Na2CaLaVSiS8 (P2_1/c, No. 14) | ML-r²SCAN | electron effective mass m* 7.3 m_e
Ca2S3O8 (C2/c, No. 15) | ML-r²SCAN | electron effective mass m* 4.0 m_e
BaY2ReN5 (C2) | ML-r²SCAN | electron effective mass m* 1.57 m_e
Ba2Ag2Te3 (R-3m) | ML-r²SCAN | electron effective mass m* 0.31 m_e
Cu2UO2(AsO4)2 (C2/m) | ML-r²SCAN | electron effective mass m* 11.1 m_e
BeSnO3 (R-3, No. 148) | ML-r²SCAN+U | electron effective mass m* 0.36 m_e
Rb2BeSnCl6 (Cm) | ML-r²SCAN+rVV10 | electron effective mass m* 1.03 m_e
Sr3MnBr8 (R-3m, No. 166) | ML-r²SCAN+U+rVV10 | electron effective mass m* 1.04 m_e
stannous selenide (SnSe) (R3m, No. 160) | ML-r²SCAN+rVV10 | electron effective mass m* 0.177 m_e
Al2CS (Pm, No. 6) | ML-r²SCAN+rVV10 | electron effective mass m* 0.38 m_e
EuTlCd3I9 (P1, No. 1) | ML-r²SCAN+rVV10 | electron effective mass m* 0.57 m_e
Na2TlVO4 (I-42m, No. 121) | ML-r²SCAN | electron effective mass m* 1.76 m_e
CsH2F3 (P2_12_12_1, No. 19) | ML-r²SCAN | electron effective mass m* 0.52 m_e
niobium oxide trifluoride (NbOF3) (P-1, No. 2) | ML-r²SCAN+rVV10 | electron effective mass m* 6.1 m_e
LaCr2FeGe2Mo2O14 (P-1, No. 2) | ML-r²SCAN+U | electron effective mass m* 7.8 m_e
C5H7I3Sb2 (P2_1, No. 4) | ML-r²SCAN+rVV10 | electron effective mass m* 1.40 m_e
Ba3CdPtO6 (R-3c, No. 167) | ML-r²SCAN | electron effective mass m* 1.13 m_e
Mn3Al4GaSe4S4 (P2_1/m, No. 11) | ML-r²SCAN | electron effective mass m* 2.41 m_e
yellow mercury diiodide (Cmc2_1, No. 36) | ML-r²SCAN+rVV10 | electron effective mass m* 0.47 m_e
InSnVF6 (P1, No. 1) | ML-r²SCAN+U | electron effective mass m* 26.7 m_e
Ba2IBrF2 (P4mm, No. 99) | ML-r²SCAN+rVV10 | electron effective mass m* 0.55 m_e
Eu2YBr6 (P-31m, No. 162) | ML-r²SCAN+rVV10 | electron effective mass m* 1.57 m_e
MnBrF (C2/c, No. 15) | ML-r²SCAN+U | electron effective mass m* 0.54 m_e
K8Rb4Ni3As6 (P-3, No. 147) | ML-r²SCAN+rVV10 | electron effective mass m* 2.60 m_e